Output of a DFT surrogate for possibly hypothetical materials (not simulated directly):

ML-r2SCAN run on non-crystalline La0.53Al0.26Sn0.21O1.605 (remark: a learned potential made the glass) finished: low-frequency dielectric constant = 18.7
ML-r2SCAN+rVV10 run on monolayer PdSe2 on Ru(0001) finished: work per unit area to rigidly separate the interface = 3.44 J m⁻²
ML-r2SCAN run on crystalline Ti3V on amorphous ZrO2 with 2 O/nm² between them (remark: a learned potential made the glass) finished: unrelaxed Wad = 4.77 J m⁻²
ML-r2SCAN with HSE06 band edges run on GaN (P63mc), Ce on Ga's site, in the growth that favours it most (remark: further charges may be stable) finished: E_form (EF at midgap) = 2.19 eV
ML-r2SCAN+U run on BaMn2O10Si2Ti (P21/m, monoclinic) finished: effective mass of a hole (m*h) = 6.4 m_0
ML-r2SCAN run on Y3Ga3Cu4Pd2 (Pnma), (100) surface finished: WF = 3.46 eV
ML-r2SCAN+rVV10 run on NbTe8V3 (P42/m, tetragonal) finished: predicted Eg = 0.00 eV
ML-r2SCAN run on Ag3TaO4 (C2/c) finished: high-frequency relative permittivity = 5.39
ML-r2SCAN run on Mn2Nb3V (R3m, rhombohedral) finished: predicted Eg = 0.00 eV
ML-r2SCAN+rVV10 with HSE06 band edges run on monoclinic Cu2SiS3 (010) on top of tetragonal BaTiO3 (100), fit 2 finished: VBM of Cu2SiS3 relative to BaTiO3 = 2.23 eV
ML-r2SCAN run on amorphous Al46Se31Y23 oxide (remark: a learned potential made the glass) finished: predicted band gap Eg including band-tail states = 3.64 eV
ML-r2SCAN run on Cr6HgNi2Np2Zr3 (Pnma, orthorhombic) finished: modulus of rigidity = 52 GPa
ML-r2SCAN run on Na2O6TiU(0001) surface (R3, rhombohedral) finished: γ_surf = 0.51 J m⁻²
ML-r2SCAN+rVV10 run on tetragonal Sr2ZnN2 (110)/tetragonal ZnSnP2 (110) (remark: this method failed a lab check) finished: interfacial work of separation = 1.27 J m⁻²
ML-r2SCAN run on Ga2GeHf (P4/m, tetragonal) finished: bulk resistivity at room temperature = 19.6 micro-ohm cm
ML-r2SCAN run on Fe2PuSi2(001) surface (C2/m, monoclinic) finished: γ_surf = 1.65 J m⁻²
an ML model of the study of a defect (r2SCAN+rVV10, against HSE06's band edges) run on bismuth(III) telluride (C2/m, monoclinic), Au in an interstitial position (Au_{i}) (remark: further charges may be stable) finished: ΔEf of the defect at midgap under optimal growth conditions for its formation = 0.44 eV
ML-r2SCAN run on MgO6Sb2Ti (Pm, monoclinic) finished: effective mass of a hole (m*h) = 1.82 m_0
ML-r2SCAN run on Au in Ru at 600 K finished: intergranular segregation free energy = -0.70 eV
ML-r2SCAN run on C4HfZr4 (P2/c, monoclinic) finished: heat of formation = -0.96 eV atom⁻¹
ML-r2SCAN+rVV10 run on monolayer Bi2Se3 on Mo(110) finished: work per unit area to rigidly separate the interface = 4.78 J m⁻²
an ML model of the study of a defect (r2SCAN+rVV10, against HSE06's band edges) run on Cd14Se16Ti (Pma2, orthorhombic), vacant Se site (Va_{Se}) (remark: further charges may be stable) finished: ΔEf of the defect at midgap under optimal growth conditions for its formation = 1.27 eV
ML-RPBE run on Al3Hg2Ni2(001) surface (I4mm, tetragonal) finished: energy of oxygen adsorption with the revised Perdew–Burke–Ernzerhof (RPBE) functional = 2.11 eV
ML-r2SCAN run on AgAuRbZr3(11-20) surface (P6/mmm, hexagonal) finished: WF = 3.03 eV